Values estimated by a neural network (not first-principles results)

Compound  Functional  Unrelaxed work of separation [J/m²]
W(110)/single-layer MoSe2 junction  ML-r2SCAN+rVV10  1.52
Sb(01-12)/single-layer ZrSe3 junction  ML-r2SCAN+rVV10  0.47
TaN(110)/single-layer α-In2Se3 (octahedral In down) junction  ML-r2SCAN+rVV10  4.54
Mo(100)/single-layer MoTe2 junction  ML-r2SCAN+rVV10  2.05
Ir(111)/single-layer WSSe (S side down) junction  ML-r2SCAN+rVV10  1.19
As(0001)/single-layer Sb2Te3 junction  ML-r2SCAN+rVV10  0.29
monolayer WSi2N4 on Pt(100)  ML-r2SCAN+rVV10  0.59
NbSe2/single-layer GeS junction  ML-r2SCAN+rVV10  0.34
TiC(100)/single-layer MoSi2N4 junction  ML-r2SCAN+rVV10  0.39
monolayer SnSe2 on MoSi2(110)  ML-r2SCAN+rVV10  2.28
Mg(10-10)/single-layer PtTe2 junction  ML-r2SCAN+rVV10  0.76
CoSi2(110)/single-layer PdS2 junction  ML-r2SCAN+rVV10  1.70
VS2/single-layer BiOI junction  ML-r2SCAN+rVV10  0.26
monolayer ZrS2 on HfSiS  ML-r2SCAN+rVV10  0.27
Cu(110)/single-layer GaS junction  ML-r2SCAN+rVV10  0.75
In(001)/single-layer MoTe2 junction  ML-r2SCAN+rVV10  0.41